Surrogate-model predictions

crystal  theory  remark  work of separation [J/m²]
YPd$_{3}$(110) on an Ir(100) substrate  estimated r2SCAN+rVV10  -  4.2
Na(110) deposited on TiAl-terminated Ti$_{3}$AlN(001)  estimated r2SCAN+rVV10  this method has passed no lab check, and failed one on pairs that react  1.04
CaO$_{2}$H$_{2}$(0001) on a 6H SiC(0001)A substrate  estimated r2SCAN+rVV10  -  1
P63/mmc Nb2GaC(0001) on P6/mmm ThNi2(10-11)  estimated r2SCAN+rVV10  -  3.87
P4/nmm SnO(001) on P63mc InN(11-20)  estimated r2SCAN+rVV10  -  0.66
YbPd(111) on a PdGe(101) substrate  estimated r2SCAN+rVV10  -  2.84
CoPt(101) on a V$_{3}$S(101) substrate  estimated r2SCAN+rVV10  -  3.77
SrSn$_{2}$As$_{2}$(0001) on a KTbS$_{2}$(0001) substrate  estimated r2SCAN+rVV10  this method failed a lab check: work of separation  0.29